# Machine-learning estimates for real and hypothetical materials

Rb4PuO5 (I-42d) / ML-HSE06 / estimated band gap E_g 2.90 eV
magnesium-selenium-sulfur glass (19 at.% Mg, 48 at.% Se and 33 at.% S) / ML-r2SCAN with HSE06's shift (remark: a learned potential made the glass; this method failed a lab check) / estimated Tauc-plot optical bandgap 1.84 eV